# Machine-learning estimates for materials that may not exist

[an ML model of a learned potential] melt-quenched amorphous As66Sb34: mass density (ρ) = 5.35 g/cm3
[ML-DFT (r2SCAN)] AlAs(001) contacted by Nb5Si3: interfacial energy = 1.39 J/m2
[ML-r2SCAN+rVV10] CaSrCs2I6 (space group P2_1/c, #14): B0 = 16.3 GPa
[ML-r2SCAN with HSE06 band edges] SnIn2ZnP4 (space group I-42m, #121), copper replacing zinc (Cu_Zn) (remark: further charges may be stable): (-/0) CTL above the VBM = 0.21 eV
[ML-r2SCAN+rVV10] PuH2Br6 (space group C2/c, #15): effective mass of electrons = 28 mₑ
[ML-DFT (r2SCAN)] Li3GdN2 (space group P-3m1), (0001) surface: VBM depth below vacuum = 2.36 eV
[ML-r2SCAN+rVV10 with HSE06 band edges] Y(0001) contact to monolayer ZrS2 (remark: this method failed a lab check): n-type barrier height = 0.44 eV
[ML-DFT (r2SCAN)] crystalline Hf3ReN4 on amorphous HfSiO4 with 2 O/nm² between them (remark: a learned potential made the glass): work of separation with slabs frozen at the interface geometry = 3.03 J/m2